Surrogate-model predictions

P42/mnm MoO2(100) on Aea2 Si2CN4(100)
functional: ML-r2SCAN+rVV10
remark: this method failed a lab check: work of separation
work of separation: 1.08 J/m^2

Fm-3m CeO2(111) on P43212 ZnP2(001)
functional: ML-r2SCAN+rVV10
work of separation: 0.91 J/m^2

P6̄m2 NbN(101̄0)/P4/mmm MnPt(101) interface
functional: ML-r2SCAN+rVV10
work of separation: 2.49 J/m^2

Pm-3m NdCd(110) on R-3 MgTiO3(01-12)
functional: ML-r2SCAN+rVV10
remark: this method failed a lab check: work of separation
work of separation: 1.41 J/m^2